Surrogate-model predictions

With ML-r2SCAN+rVV10, we obtain for LiZn(110) deposited on Si(110) (remark: this method failed a lab check: work of separation) a work of separation of 2.16 J/m².
With ML-r2SCAN+rVV10, we obtain for GaAs(111)A deposited on SnSe2(0001) a work of separation of 0.47 J/m².